Rough figures, taken from calculations and perturbed at random

approximate hybrid DFT (HSE06) predicts that the (V_{Ga}–S_{N}) defect complex in wurtzite GaN (remark: S_N–v_Ga can rearrange into a lower defect) has a transition level above valence band (-1/-2) of 2.34 eV. approximate hybrid DFT (HSE06) gives Na on Ca's site next to interstitial F in CaF2 (Fm-3m) a binding energy (positive if they attract) (Na_Ca(-1) + F_i(0) → Na_Ca–F_i(-1)) of 0.25 eV.